Machine-learning estimates, not calculations

## zinc-blende CdTe, interstitial Pt diffusion, q=0
ML-predicted HSE results
migration barrier: 0.67 eV

## fluorite-type CoSi₂, diffusion of the As_Co-V_Co complex
ML-estimated r²SCAN results
migration barrier: 2.85 eV

## rutile GeO₂, interstitial Pd diffusion, q=+2
ML-r²SCAN results
migration barrier: 1.01 eV

## rock-salt MgO, interstitial Pt diffusion, q=+2
surrogate r²SCAN results
migration barrier: 1.24 eV

## TaN [P-6m2], Se migration by the vacancy mechanism, WC-type, on N's site, paired with a vacancy of N
ML-estimated r²SCAN results
migration barrier: 5.21 eV

## ordered ferroelectric HfZrO₄, interstitial Sc diffusion, q=+3
estimated HSE results
migration barrier: 2.43 eV

## ordered crystalline InGaZnO₄, interstitial W diffusion, q=+2
surrogate r²SCAN results
migration barrier: 1.03 eV

## zinc-blende ZnTe, interstitial Co diffusion, q=+2
estimated HSE results
migration barrier: 0.49 eV